Estimates for ideal, clean interfaces

compound & functional & remark & work of separation [J/m²] \\
\hline
Immm K2PtS2(011) on I4/mmm Bi2O2Se(101) & surrogate r²SCAN+rVV10 & - & 0.53 \\
cubic TaN(100)/orthorhombic Cu$_3$Ge(001) & surrogate r²SCAN+rVV10 & - & 2.12 \\
Pm-3m Ti3AlN(110) on P4/mbm V3B2(201) & surrogate r²SCAN+rVV10 & - & 4.84 \\
Fm-3m Ir(110) on Pm-3m UO3(100) & surrogate r²SCAN+rVV10 & this method failed a lab check: work of separation & 1.41 \\
δ-TaNi$_3$(010)/rhombohedral Tl$_2$O(0001) & surrogate r²SCAN+rVV10 & this method failed a lab check: work of separation & 1.79 \\
P6/mmm NbB2(10-11) on I4/mmm WSi2(101) & surrogate r²SCAN+rVV10 & - & 3.74 \\
cubic BAs(110)/trigonal CaCd$_2$As$_2$(0001) & surrogate r²SCAN+rVV10 & - & 0.46 \\
cubic Y$_2$O$_3$(110)/post-perovskite CaPtO$_3$(110) & surrogate r²SCAN+rVV10 & - & 2.09 \\
monoclinic Ga$_2$Se$_3$(010)/cubic ZnSe(100) & surrogate r²SCAN+rVV10 & - & 0.49 \\
orthorhombic LaLuO$_3$(100)/rhombohedral NaHoS$_2$(10$\bar{1}$4) & surrogate r²SCAN+rVV10 & - & 1.05 \\
cubic LaZn(110)/monoclinic Bi$_2$Se$_3$O$_{10}$(100) & surrogate r²SCAN+rVV10 & this method failed a lab check: work of separation & 2.57 \\
P63/mmc Mo2GaC(0001) on P4/nmm TaMoN(001) & surrogate r²SCAN+rVV10 & - & 3.03 \\
Pm-3m Ni3Si(110) on Cmcm Fe3Al2Si4(010) & surrogate r²SCAN+rVV10 & - & 4.78 \\
Pm-3m ScPt3(100) on Im-3m Ta(100) & surrogate r²SCAN+rVV10 & - & 5.21 \\
Fm-3m KF(100) on Fm-3m Rb2Se(110) & surrogate r²SCAN+rVV10 & - & 0.23 \\
Fm-3m Au(111) on Pm-3m HfIr3(110) & surrogate r²SCAN+rVV10 & - & 3.39 \\
tetragonal Ti$_5$Te$_4$(110)/tetragonal TiGa$_3$(112) & surrogate r²SCAN+rVV10 & - & 1.28 \\
face-centered cubic Th(100)/inverse perovskite K$_3$AuO(100) & surrogate r²SCAN+rVV10 & this method failed a lab check: work of separation & 0.85 \\
B2 TmTl(111)/hexagonal Li$_3$As(10$\bar{1}$0) & surrogate r²SCAN+rVV10 & this method failed a lab check: work of separation & 1.17 \\
cubic TbHg(100)/bct In(110) & surrogate r²SCAN+rVV10 & - & 2.24 \\
P4/mmm TiAl(101) on I-42m Cu2CdSnS4(001) & surrogate r²SCAN+rVV10 & this method failed a lab check: work of separation & 1.99 \\
hexagonal Sc$_5$Si$_3$(10$\bar{1}$0)/face-centered cubic Al(111) & surrogate r²SCAN+rVV10 & - & 2.49 \\
tetragonal Ba$_2$ZrO$_4$(110)/orthorhombic SrZnO$_2$(001) & surrogate r²SCAN+rVV10 & - & 1.43 \\
rhombohedral Ga$_2$O$_3$(01$\bar{1}$2)/orthorhombic TlF(100) & surrogate r²SCAN+rVV10 & - & 0.52 \\